## ScCu on In2AsP(001)
ML-r²SCAN with HSE06 band edges results
remark: this method failed a lab check
φBn: -0.28 eV

## Au₂Ga in contact with Cd₂SeTe (001)
ML-r²SCAN with HSE06 band edges results
remark: this method failed a lab check
φBn: 0.09 eV

## ScRu in contact with β-Ga₂O₃ (100)
ML-r²SCAN with HSE06 band edges results
remark: this method failed a lab check
φBn: 0.04 eV

## Hf₅Si₃ in contact with O-terminated diamond (100)
ML-r²SCAN with HSE06 band edges results
remark: this method failed a lab check
φBn: 2.95 eV